According to ML-DFT (r2SCAN), Cr4ZnC2 in Cmcm has a plasma frequency ωp of 1.95 eV.

According to an ML model of a learned potential, amorphous Ga65Al28Ti7 oxynitride with 18% N has a density ρ of 3.99 g cm⁻³.

At the ML-DFT (r2SCAN) level, In3AsSe3 in Cm shows a predicted VBM–CBM gap of 0.47 eV.

According to ML-r2SCAN with HSE06 band edges, TiAl2 on AlGaN2(000-1) (remark: this method failed a lab check) has a Schottky barrier Φn of 1.28 eV.

According to ML-r2SCAN+D3, amorphous As53Ge7Te40 (remark: a learned potential made the glass) has a formation energy per atom (ΔEf) of 0.12 eV per atom.

At the ML-DFT (r2SCAN) level, a gold diantimonide/aluminum phosphide (110) Schottky contact shows an interfacial energy of 0.92 J/m².

At the ML-r2SCAN+rVV10 level, the zinc(10-10)–1L molybdenum diselenide interface shows a rigid work of separation of 0.43 J/m².

At the ML-r2SCAN+rVV10 on a learned potential's paths level, V_Te migration in Rh3Te4 in R-3m (path: the easiest) shows a migration energy ΔEm of 1.58 eV.

At the ML-DFT (r2SCAN) level, SiO2/HfO2 (amorphous, oxide dipole layer with Sm/Ga = 75/25) (remark: a learned potential made the glass; this method failed a lab check; the HfO2 is largely crystalline) shows a Vt shift of -0.390 V.

At the ML-r2SCAN+rVV10 level, amorphous Zr50Nb32La13Au5 oxide (remark: a learned potential made the glass) shows a formation energy per atom (E_form) of -3.34 eV per atom.

According to ML-DFT (r2SCAN), Th16Zr6TiAu(10-10) in P6/mmm has a γ_surf of 1.31 J/m².

According to ML-r2SCAN+rVV10, the zirconium nitride (100)–1L tin disulfide interface has a rigid work of separation of 2.96 J/m².

At the ML-r2SCAN+rVV10 level, melt-quenched amorphous molybdenum-silicon-hydrogen (23 at.% Mo, 24 at.% Si and 53 at.% H, 1.929 g/cc) (remark: a learned potential made the glass) shows a Young's modulus of 89 GPa.

At the ML-r2SCAN with HSE06 band edges level, a S_Ba center in Ba6Cd3Pb2S11 in Cc (remark: further charges may be stable) shows a (+/0) CTL above the VBM of 0.56 eV.

According to ML-RPBE, the (10-10) surface of PtIn2As2 in P63/mmc has a ΔE_H (RPBE) of -0.09 eV.

At the ML-DFT (r2SCAN) level, Sc2Se2S in Fddd (temperature: 300) shows a direction-averaged phonon thermal conductivity of the isotopically pure crystal at 300 K from the Boltzmann transport equation with r2SCAN of 4.5 W m-1 K-1.

At the ML-DFT (r2SCAN) level, melt-quenched amorphous Hf-Si-Bi-Ti-O (cation ratio Hf:Si:Bi:Ti = 56:31:9:4) (remark: a learned potential made the glass) shows a static relative permittivity of 13.3.

At the ML model of a dielectric-dependent hybrid + spin-orbit coupling level, LaAl0.5In0.5O3/KTaO3 on NaNbO3(001) (remark: this method failed a lab check) shows a ΔEv (LaAl0.5In0.5O3 relative to KTaO3) of 0.15 eV.

According to ML-DFT (r2SCAN), K2Au3Sn4Cu8 in P6/mmm has a G-modulus of 23.4 GPa.

According to an ML model of the study of adsorption in HSE06 (starting from r2SCAN's structures), NbRh3Ga2(101) in I-4m2 has a HSE06 adsorption energy of S of -1.98 eV.

At the ML-r2SCAN+rVV10 level, Sb and Ti on each other's sites in Bi3TiSbO9 in P21 (charge: 0) shows an antisite pair formation energy (nearby sites) of 0.23 eV.

At the ML-DFT (r2SCAN) level, Li4Al3BiC8O24 in C2/c shows an effective mass of electrons of 5.8 m₀.

At the ML-r2SCAN with HSE06's shift level, melt-quenched amorphous germanium-antimony-selenium (16 at.% Ge, 17 at.% Sb and 67 at.% Se) (remark: a learned potential made the glass; this method failed a lab check) shows a predicted optical band gap Eg from the Tauc plot of 1.64 eV.

At the ML-HSE06 + spin-orbit coupling level, InAs/Zn0.75Cd0.25Te on InP(001) (remark: this method failed a lab check) shows a ΔEv (InAs relative to Zn0.75Cd0.25Te) of -0.04 eV.